Approximate values: calculated results with some random noise added.

According to approximate r2SCAN, the unrelaxed work of separation for amorphous HfSiO4 covered by crystalline WN, interfacial oxygen 4.5 nm⁻² (remark: a learned potential made the glass) equals about 2.94 J/m².
The approximate r2SCAN+rVV10 prediction for the unrelaxed work of separation of monolayer ZrSe3 on ZrTe2 is 0.34 J/m².
Applied to AlCr on amorphous HfO2 (remark: a learned potential made the glass), approximate r2SCAN gives the unrelaxed work of separation as about 1.4 J/m².
Within approximate r2SCAN+rVV10, the unrelaxed work of separation for monolayer ZrSe3 on RhTe2 comes to about 0.2 J/m².
For a system consisting of amorphous Al2O3 covered by crystalline IrPt (remark: a learned potential made the glass), the approximate r2SCAN unrelaxed work of separation is about 0.72 J/m².
System: crystalline HfN on amorphous HfO2 (remark: a learned potential made the glass); functional: approximate r2SCAN; unrelaxed work of separation: 1.57 J/m².
The approximate r2SCAN prediction for the unrelaxed work of separation of amorphous HfO2 covered by largely disordered Zn3Os, interfacial oxygen 4.5 nm⁻² (remark: a learned potential made the glass) is 2.12 J/m².
Entry for amorphous HfSiO4 covered by crystalline MoTa, interfacial oxygen 2 nm⁻² (remark: a learned potential made the glass): approximate r2SCAN unrelaxed work of separation = 2.00 J/m².
In the approximate r2SCAN+rVV10 description of the single-layer WSSe (Se side down)/Ti (10-11) interface, the unrelaxed work of separation is 1.47 J/m².
The unrelaxed work of separation obtained with approximate r2SCAN for largely disordered LuTi on amorphous Al2O3 with 7 O/nm² between them (remark: a learned potential made the glass) is 3.42 J/m².
In this work, the unrelaxed work of separation for amorphous Al2O3 covered by largely disordered Ca3Mo (remark: a learned potential made the glass) at the approximate r2SCAN level is 4.10 J/m².
For reference, the approximate r2SCAN+rVV10 unrelaxed work of separation for the single-layer ZrNCl/Nb (100) interface (remark: the sheet didn't stay whole) is about 0.8 J/m².
Our approximate r2SCAN estimate of the unrelaxed work of separation for amorphous ZrO2 covered by CrTa (remark: a learned potential made the glass) is 3.9 J/m².
The unrelaxed work of separation for the single-layer WSe2/Pd (110) interface, according to approximate r2SCAN+rVV10, is about 1.44 J/m².
With exchange and correlation described by approximate r2SCAN, the unrelaxed work of separation for amorphous ZrO2 covered by FeMo (remark: a learned potential made the glass) is 3.34 J/m².
